Values estimated by a neural network (not first-principles results):

Sc₀.₈Zr₀.₂O₁.₆/4H-SiC was studied in ML-r2SCAN with hybrid band edges (remark: a learned potential made the glass; this method failed a lab check), where its CBO (insulator relative to the semiconductor) equals 0.5 eV. Within ML-r2SCAN with hybrid band edges, Tm₀.₉Y₀.₁O₁.₅/GaN (remark: a learned potential made the glass; this method failed a lab check; 4f levels left out) is found to have a CBO (insulator relative to the semiconductor) of 1.3 eV. Ge₀.₆Hf₀.₄O₂/4H-SiC was studied in ML-r2SCAN with hybrid band edges (remark: a learned potential made the glass; this method failed a lab check), where its CBO (insulator relative to the semiconductor) equals 0.5 eV. Within ML-r2SCAN with hybrid band edges, amorphous Sr2Sc2O5 on monolayer WS2 (remark: a learned potential made the glass; this method failed a lab check) is found to have a CBO (insulator relative to the semiconductor) of 3.3 eV. Within ML-r2SCAN with hybrid band edges, amorphous La0.8Sc0.2O1.5 on Si (remark: a learned potential made the glass; this method failed a lab check) is found to have a CBO (insulator relative to the semiconductor) of 1.8 eV. Ga₀.₇Sc₀.₃O₁.₅/Ge was studied in ML-r2SCAN with hybrid band edges (remark: a learned potential made the glass; this method failed a lab check), where its CBO (insulator relative to the semiconductor) equals 1.1 eV. Ca₀.₆Si₀.₄O₁.₂N₀.₁₃/SiGe₃ was studied in ML-r2SCAN with hybrid band edges (remark: a learned potential made the glass; this method failed a lab check), where its CBO (insulator relative to the semiconductor) equals 2.6 eV. Within ML-r2SCAN with hybrid band edges, Al₀.₆Sm₀.₄O₁.₀₉N₀.₂₇/GaP (remark: a learned potential made the glass; this method failed a lab check; 4f levels left out) is found to have a CBO (insulator relative to the semiconductor) of 1.3 eV. amorphous Al0.9Si0.1O1.13N0.28 on 4H-SiC was studied in ML-r2SCAN with hybrid band edges (remark: a learned potential made the glass; this method failed a lab check), where its CBO (insulator relative to the semiconductor) equals 0.9 eV. InNbO₄/GaN was studied in ML-r2SCAN with hybrid band edges (remark: a learned potential made the glass; this method failed a lab check), where its CBO (insulator relative to the semiconductor) equals 0.3 eV. amorphous Nb0.9Si0.1O2.45 on SiGe3 was studied in ML-r2SCAN with hybrid band edges (remark: a learned potential made the glass; this method failed a lab check), where its CBO (insulator relative to the semiconductor) equals 0.7 eV. Y₀.₈Al₀.₂O₁.₅/MoS₂ monolayer was studied in ML-r2SCAN with hybrid band edges (remark: a learned potential made the glass; this method failed a lab check), where its CBO (insulator relative to the semiconductor) equals 3.5 eV. Within ML-r2SCAN with hybrid band edges, amorphous La0.6Si0.4O1.46N0.16 on 4H-SiC (remark: a learned potential made the glass; this method failed a lab check) is found to have a CBO (insulator relative to the semiconductor) of 1.4 eV. Within ML-r2SCAN with hybrid band edges, Hf₀.₈Nb₀.₂O₂.₁/InAlAs₂ (remark: a learned potential made the glass; this method failed a lab check) is found to have a CBO (insulator relative to the semiconductor) of 1.2 eV. Within ML-r2SCAN with hybrid band edges, Ti₂Y₂O₇/GaN (remark: a learned potential made the glass; this method failed a lab check) is found to have a CBO (insulator relative to the semiconductor) of 1.1 eV. Within ML-r2SCAN with hybrid band edges, Si₀.₆Hf₀.₄O₁.₂₂N₀.₅₂/GaN (remark: a learned potential made the glass; this method failed a lab check) is found to have a CBO (insulator relative to the semiconductor) of 2.4 eV. Sr₀.₈Be₀.₂O/GaN was studied in ML-r2SCAN with hybrid band edges (remark: a learned potential made the glass; this method failed a lab check), where its CBO (insulator relative to the semiconductor) equals 1.3 eV. Within ML-r2SCAN with hybrid band edges, amorphous Ca0.6Hf0.4O1.4 on GaN (remark: a learned potential made the glass; this method failed a lab check) is found to have a CBO (insulator relative to the semiconductor) of 1.6 eV. Y₀.₇Lu₀.₃O₁.₅/GaN was studied in ML-r2SCAN with hybrid band edges (remark: a learned potential made the glass; this method failed a lab check), where its CBO (insulator relative to the semiconductor) equals 1.3 eV. Y₀.₉Mg₀.₁O₁.₄₅/WSe₂ monolayer was studied in ML-r2SCAN with hybrid band edges (remark: a learned potential made the glass; this method failed a lab check), where its CBO (insulator relative to the semiconductor) equals 2.7 eV. Within ML-r2SCAN with hybrid band edges, Be₀.₆Sr₀.₄O/GaN (remark: a learned potential made the glass; this method failed a lab check) is found to have a CBO (insulator relative to the semiconductor) of 1.8 eV. amorphous Ti0.7Y0.3O1.85 on GaN was studied in ML-r2SCAN with hybrid band edges (remark: a learned potential made the glass; this method failed a lab check), where its CBO (insulator relative to the semiconductor) equals 0.8 eV. Within ML-r2SCAN with hybrid band edges, Ca₂Sm₂O₅/4H-SiC (remark: a learned potential made the glass; this method failed a lab check; 4f levels left out) is found to have a CBO (insulator relative to the semiconductor) of -0.5 eV. Within ML-r2SCAN with hybrid band edges, amorphous PLaO4 on GaN (remark: a learned potential made the glass; this method failed a lab check) is found to have a CBO (insulator relative to the semiconductor) of 3.4 eV.